A fitted model's guesses for materials that may not exist.

When a Cu(100) contact to SnS₂ monolayer is calculated with ML-r2SCAN+rVV10, the ideal work of separation (unrelaxed) is 3.89 J m⁻². When monolayer GaTe on In(101) is calculated with ML-r2SCAN+rVV10, the ideal work of separation (unrelaxed) is 0.34 J m⁻². When monolayer MoSe2 on TiN(110) is calculated with ML-r2SCAN+rVV10, the ideal work of separation (unrelaxed) is 1.19 J m⁻². When a Td-MoTe₂ contact to ZrS₃ monolayer is calculated with ML-r2SCAN+rVV10, the ideal work of separation (unrelaxed) is 0.29 J m⁻². When monolayer MoSi2N4 on Td-MoTe2 is calculated with ML-r2SCAN+rVV10, the ideal work of separation (unrelaxed) is 0.27 J m⁻². We ran ML-r2SCAN+rVV10 on a HfN(100) contact to PtTe₂ monolayer and found that its ideal work of separation (unrelaxed) is 1.59 J m⁻². We ran ML-r2SCAN+rVV10 on monolayer SnSe on Sb(0001) and found that its ideal work of separation (unrelaxed) is 0.37 J m⁻². We ran ML-r2SCAN+rVV10 on monolayer GaSe on Ti3C2Cl2 and found that its ideal work of separation (unrelaxed) is 0.23 J m⁻². When monolayer WS2 on As(0001) is calculated with ML-r2SCAN+rVV10, the ideal work of separation (unrelaxed) is 0.27 J m⁻². When monolayer WSi2N4 on ZrSiS is calculated with ML-r2SCAN+rVV10, the ideal work of separation (unrelaxed) is 0.32 J m⁻². When monolayer MoSi2N4 on NbN(100) is calculated with ML-r2SCAN+rVV10, the ideal work of separation (unrelaxed) is 0.66 J m⁻². We ran ML-r2SCAN+rVV10 on a Rh(111) contact to MoSe₂ monolayer and found that its ideal work of separation (unrelaxed) is 1.45 J m⁻². We ran ML-r2SCAN+rVV10 on an Y(0001) contact to GeS monolayer and found that its ideal work of separation (unrelaxed) is 4.75 J m⁻². We ran ML-r2SCAN+rVV10 on a RuO₂(110) contact to MoSe₂ monolayer and found that its ideal work of separation (unrelaxed) is 0.42 J m⁻². We ran ML-r2SCAN+rVV10 on a Cu(111) contact to SnO monolayer and found that its ideal work of separation (unrelaxed) is 1.25 J m⁻². We ran ML-r2SCAN+rVV10 on an Os(101̄0) contact to BiOBr monolayer and found that its ideal work of separation (unrelaxed) is 0.64 J m⁻².